ML estimates for real and hypothetical materials (not first-principles results).

* Si–Al–O–N glass (32.4 at.% Si, 5.7 at.% Al, 39 at.% O and 22.9 at.% N): ML-r2SCAN with HSE06's shift (remark: a learned potential made the glass; this method failed a lab check) predicted Tauc-plot optical bandgap 5.47 eV